Surrogate-model predictions for possibly hypothetical materials (not calculations):

According to ML-r²SCAN+rVV10 with HSE06 band edges, Pm-3m RbHgF3(110) on P63/mmc MoSe2(0001) has a valence-band edge of the film above that of the substrate of -1.6 eV.
At the ML-r²SCAN+rVV10 with HSE06 band edges level, a MgAl₂O₄(110) (Fd3̄m)/Bi₂O₂Se(101) (I4/mmm) heterostructure shows a valence-band edge of the film above that of the substrate of -2.3 eV.